ML MoSi₂N₄ contacted by NiSi₂(111) by ML-r2SCAN+rVV10 → W_ad (unrelaxed) 0.31 J m⁻²
TiO(001) deposited on hexagonal BN(0001) by ML-r2SCAN+rVV10 with HSE06 band edges (remark: this method failed a lab check) → Schottky barrier to the conduction band 1.47 eV
C16H15NOS in Cc by ML-r2SCAN+rVV10 → K_0 11.4 GPa
stack with a mixed oxide of gadolinium (50%) and gallium (50%) between amorphous SiO₂ and amorphous HfO₂ by ML-r2SCAN meta-GGA (remark: a learned potential made the glass; this method failed a lab check; the HfO2 is largely crystalline) → ΔV_th -0.210 V
Na₄Tl₃CoO₈ in R-3m by ML-r2SCAN meta-GGA → predicted band gap 0.97 eV
GaGe₆P₄Pd₆Au in Pm by ML-HSE06 hybrid DFT → predicted band gap 0.00 eV
AgMg2AlTeSe3 in P3m1 by ML-r2SCAN meta-GGA → formation energy -0.97 eV/atom
Li₄P₃NbO₁₂ in R3 by ML-r2SCAN+rVV10 → K_0 71 GPa
Ruddlesden–Popper SrNd₂Al₂O₇ by ML-r2SCAN and HSE06 → electronic dielectric constant 3.85
K₂BaNpO₅ in Immm, neutral Va_K, K-rich by ML-r2SCAN meta-GGA → formation energy 3.42 eV
NiO in Cmce, (111) face, from the bulk band edges by ML-HSE06 hybrid DFT → VBM depth below vacuum 5.92 eV
SnO₂(101) with an Y₂BiO₂(103) overlayer, fit 2 by ML-r2SCAN+rVV10 (remark: this method failed a lab check) → separation work 2.06 J m⁻²